Machine-learning estimates, not calculations

BeO [P63mc], migration of interstitial Au, wurtzite, charge 0 | ML-predicted r2SCAN | hopping barrier for long-range diffusion 0.94 eV
zinc-blende CdTe, S_int in the 0 charge state | surrogate r2SCAN | hopping barrier for long-range diffusion 0.55 eV
rhombohedral perovskite LaAlO3, Be on Al's site next to Si on Al's site | ML-HSE06 | charge-conserving binding energy for Be_Al(-1) + Si_Al(+1) → Be_Al–Si_Al(0) 0.27 eV
theta-Al2O3 [C2/m], In_Al substitutional defect and Sb occupying one Al site on neighbouring sites | ML-estimated HSE06 | binding energy for E_F pinned at mid-gap 0 eV
sphalerite (ZnS), 1NN complex of substitutional P on the S site with the Cl interstitial | estimated HSE06 (remark: shallow levels aren't counted) | 0/-2 ionization level above the VBM 1.83 eV
monoclinic ZrO2, vacant Zr site beside a Ca atom occupying a Zr site | ML-predicted HSE06 (remark: shallow levels aren't counted) | transition level above valence band (0/-2) 1.53 eV
wurtzite AlN [P63mc], arsenic at a nitrogen site next to a Zn_Al substitution | surrogate HSE06 | binding energy of the +3 complex 2.44 eV
4H-SiC, O interstitial beside a Li interstitial | ML-HSE06 | binding energy (positive if they attract) (Li_i(+1) + O_i(0) → Li_i–O_i(+1)) 1.06 eV
CaF2 [Fm-3m], gold migration by the interstitial mechanism, fluorite-type, charge -1 | ML-predicted r2SCAN | migration barrier 1.03 eV
GaSb, vanadium at an interstitial site neighboring Cd at the Ga position | ML-DFT-HSE06 | pairing energy (neutral defects, energy released on pairing) 1.04 eV
bulk hexagonal BN, nearest-neighbour pair of the As_N substitutional defect and the Zn_B substitutional defect | ML-estimated HSE06 (remark: shallow levels aren't counted) | transition level for +2/+1 relative to the VBM 0.93 eV
SnO2 [P42/mnm], diffusing Mn interstitials in charge state +1, rutile | ML-r2SCAN | energy barrier for diffusion (excluding formation) 0.45 eV
diamond cubic Si [Fd-3m], one Sn atom in place of a host Si atom with the Mn interstitial as its nearest neighbour | estimated HSE06 (remark: shallow levels aren't counted) | +1/0 charge-state transition energy above the VBM 1.03 eV
hexagonal La2O3 [P-3m1], nearest-neighbor pair of a Zn_La substitution and an Ag_La substitution | ML-estimated HSE06 | binding energy of the +2 complex 0.69 eV
anatase TiO2, Ga_Ti substitutional defect paired with an interstitial Ni atom at nearest-neighbour distance | ML-predicted HSE06 | energy released by the reaction Ga_Ti(0) + Ni_i(+2) → Ga_Ti–Ni_i(+2) 0.35 eV
Si3N4, interstitially diffusing Hf in the +4 charge state, β-phase | estimated HSE06 | migration barrier 0.68 eV
sphalerite ZnSe, Li on Zn's site next to Zr on Zn's site | ML-estimated HSE06 | binding energy (positive if they attract) (between neutral defects) 2.38 eV
wurtzite GaN, Ga vacancy next to a C interstitial | ML-predicted HSE06 | reaction energy gain for v_Ga(-1) + C_i(+1) → v_Ga–C_i(0) 5.1 eV
Y3Al5O12 [Ia-3d], +3 state of Cl(O) diffusing via V(O), garnet | estimated r2SCAN | migration barrier 2.01 eV
hafnon, HfSiO4, In_Hf substitutional defect and the Mg-on-Hf substitution on neighbouring sites | ML-estimated HSE06 | binding energy (positive if they attract) (In_Hf(0) + Mg_Hf(+1) → In_Hf–Mg_Hf(+1)) 0.49 eV
tetragonal SrTiO3, one Zn atom in place of a host Ti atom as a nearest neighbour of substitutional Sc on the Ti site | ML-predicted HSE06 (remark: shallow levels aren't counted) | transition level for -1/-3 relative to the VBM 0.89 eV
zincblende SiGe, complex of Ge-site vanadium and Ge-site B, chemically ordered alloy | surrogate DFT-HSE06 | binding energy (> 0 is attractive) for neutral pair from neutral constituents 1.28 eV
alpha-quartz SiO2 [P3221], interstitial Cr atom as a nearest neighbour of As on the Si sublattice | ML-HSE06 | binding energy (positive if they attract) (As_Si(-1) + Cr_i(+1) → As_Si–Cr_i(0)) 2.45 eV
InGaZnO4 [P2/m], Al_In substitution next to zinc on the gallium site, an ordered alloy | ML-estimated HSE06 (remark: shallow levels aren't counted) | transition level above valence band (+1/0) 0.17 eV
zinc-blende InP, extra Ni atom between lattice sites paired with one F atom in place of a host P atom at nearest-neighbour distance | surrogate HSE06 | binding energy with the Fermi level at the valence band's top -0.28 eV
zircon, ZrSiO4, interstitially diffusing In, q = +3 | ML-r2SCAN | long-range migration barrier 0.36 eV
C-type Y2O3, In at a site normally held by Y and Cd substituting for Y on neighbouring sites | ML-predicted HSE06 | binding energy for Cd_Y(0) + In_Y(0) → Cd_Y–In_Y(0) 0.23 eV
orthorhombic Si2N2O, Ni interstitial beside a Zr_Si substitution | surrogate HSE06 | energy released by the reaction Zr_Si(-1) + Ni_i(0) → Zr_Si–Ni_i(-1) 0.74 eV
monoclinic HfO2 [P21/c], complex of barium on the hafnium site and a vacant hafnium site | ML-estimated HSE06 | binding energy of the pair in charge state 0 2.66 eV
2H-MoS2 [P63/mmc], complex of an extra, interstitial potassium atom and a sulfur atom at an interstitial site | ML-HSE06 (remark: shallow levels aren't counted) | ε(+1/-1) referenced to the valence band edge 0.97 eV
bulk 2H-WS2, Zr(i)(+2) | surrogate r2SCAN | rate-limiting migration barrier 1.57 eV
bixbyite In2O3, one As atom in place of a host In atom next to the Ga-on-In substitution | estimated HSE06 | Fermi-level-dependent binding energy at mid-gap 0.17 eV